Learned estimates of DFT results for real and hypothetical materials:

| Crystal | Theory | Remark | Electron barrier height [eV] |
|---|---|---|---|
| HfRu(111) (Pm-3m)/RhF₃(0001) (R-3c) | ML-r2SCAN+rVV10 with HSE06 band edges | this method failed a lab check | 0.94 |
| Im-3m W(110) on P-4m2 InGaSb2(100) [zincblende (110)], fit 3 | ML-r2SCAN+rVV10 with HSE06 band edges | this method failed a lab check | -0.24 |
| RuAl(110) (Pm-3m)/SrBi₂Ta₂O₉(100) (Cmc2₁), fit 2 | ML-r2SCAN+rVV10 with HSE06 band edges | this method failed a lab check | 0.92 |
| YSi(111) (Cmcm)/Bi₂O₂Se(103) (I4/mmm) | ML-r2SCAN+rVV10 with HSE06 band edges | this method failed a lab check | -0.58 |
| TaSe₃(001) (P2₁/m)/InGa₃N₄(010) (Cm) [wurtzite (11-20)] | ML-r2SCAN+rVV10 with HSE06 band edges | this method failed a lab check | 1.11 |
| TiAl₃(001) (I4/mmm)/Na₂HgO₂(001) (I4/mmm) | ML-r2SCAN+rVV10 with HSE06 band edges | this method failed a lab check | 0.99 |
| Ta₂Si(101) (I4/mcm)/Ba₂PCl(10-14) (R-3m) | ML-r2SCAN+rVV10 with HSE06 band edges | this method failed a lab check | 0.21 |
| Ti(0001) (P6₃/mmc)/Ca₃AsN(001) (Pnma), fit 2 | ML-r2SCAN+rVV10 with HSE06 band edges | this method failed a lab check | 0.70 |
| Fm-3m VN(100) on F-43m InSb(110) | ML-r2SCAN+rVV10 with HSE06 band edges | this method failed a lab check | -0.15 |
| Fm-3m TiN(100) on P31c Si3N4(10-10) | ML-r2SCAN+rVV10 with HSE06 band edges | this method failed a lab check | 3.71 |
| P63/mmc Ti(0001) on I41/a SrZnF4(001) | ML-r2SCAN+rVV10 with HSE06 band edges | this method failed a lab check | 1.18 |
| Nb₅Se₄(110) (I4/m)/Li₂Se(111) (Fm-3m) | ML-r2SCAN+rVV10 with HSE06 band edges | this method failed a lab check | 1.75 |